ML estimates for known or invented materials (not calculations):

| Crystal | Symmetry | Functional | R at λ = 633 nm [%] |
|---|---|---|---|
| MgMoPd2 | P4/mmm | ML-DFT-r2SCAN | 62.1 |
| Tb3S4 | I-43d | ML-DFT-r2SCAN | 16.3 |
| GdPdCd | P-62m | ML-DFT-r2SCAN | 56.3 |
| Yb2Ti3In3Ni3Ir5 | Amm2 | ML-DFT-r2SCAN | 55.6 |